Estimated by a model fitted to DFT

α-aluminium oxide [R-3c, no. 167], Sb dopant on an Al site neighboring an O-site vacancy
functional: ML-estimated DFT-HSE06
remark: shallow levels aren't counted
trap level E_t − E_v (−1/0): 6.35 eV

baddeleyite (zirconium oxide), In dopant on a Zr site neighboring N in an interstitial position
functional: ML-estimated DFT-HSE06
remark: shallow levels aren't counted
trap level E_t − E_v (+1/+2): 1.33 eV

beta-Si3N4 [P63/m], P on N's site next to interstitial O
functional: ML-predicted DFT-HSE06
E_b (positive if bound) for (P_N–O_i)^+2 from P_N^+2 + O_i^0: 3.06 eV

h-boron nitride, Cl dopant on a N site neighboring Cu in an interstitial position
functional: ML-estimated DFT-HSE06
remark: shallow levels aren't counted
trap level E_t − E_v (+1/+3): 1.64 eV

aluminum nitride, Re dopant on an Al site neighboring Na in an interstitial position
functional: surrogate DFT-HSE06
E_b (positive if bound) for (Re_Al–Na_i)^+2 from Re_Al^+1 + Na_i^+1: -0.34 eV

beta-gallia [C2/m, no. 12], S dopant on an O site neighboring an Y dopant on a Ga site
functional: estimated DFT-HSE06
E_b (positive if bound) for neutral pair from neutral constituents: -0.36 eV

polar orthorhombic hafnium dioxide [Pca21, no. 29], C dopant on an O site neighboring a Na dopant on a Hf site
functional: estimated DFT-HSE06
remark: shallow levels aren't counted
trap level E_t − E_v (0/+1): 3.64 eV

gallium(III) arsenide, H in an interstitial position neighboring Li in an interstitial position
functional: ML-predicted DFT-HSE06
E_b (positive if bound) for neutral pair from neutral constituents: 1.69 eV

monoclinic IGZO [P2/m, no. 10], B dopant on a Ga site neighboring a Mg dopant on an In site, atomically ordered alloy
functional: ML-estimated DFT-HSE06
remark: shallow levels aren't counted
trap level E_t − E_v (−1/0): 0.71 eV

C [Fd-3m], Mg on C's site next to Sb on C's site
functional: surrogate DFT-HSE06
E_b (positive if bound) for Fermi level in the middle of the gap: 3.78 eV

bixbyite yttrium(III) oxide, Na_i diffusion, charge state +1
functional: ML-estimated DFT-r2SCAN
migration barrier: 1.35 eV

aluminum arsenide, vacancy-mediated Nb diffusion on the Al sublattice, charge state -1
functional: ML-DFT-HSE06
migration barrier: 2.03 eV

bixbyite indium sesquioxide, Hf dopant on an In site neighboring a Sc dopant on an In site
functional: estimated DFT-HSE06
E_b (positive if bound) for Fermi level at the conduction band minimum: 0.08 eV

monoclinic ordered Hf0.5Zr0.5O2 [Pc, no. 7], I dopant on an O site neighboring an Y dopant on a Zr site, atomically ordered alloy
functional: surrogate DFT-HSE06
E_b (positive if bound) for (I_O–Y_Zr)^+2 from I_O^+3 + Y_Zr^-1: 0.79 eV

rhombohedral lanthanum aluminum oxide, Hf dopant on an Al site neighboring a Na dopant on a La site
functional: estimated DFT-HSE06
remark: shallow levels aren't counted
trap level E_t − E_v (−1/0): 0.37 eV

4H-silicon carbide [P63mc, no. 186], Ag dopant on a C site neighboring a Bi dopant on a C site
functional: estimated DFT-HSE06
E_b (positive if bound) for (Ag_C–Bi_C)^+1 from Ag_C^0 + Bi_C^+1: 0.86 eV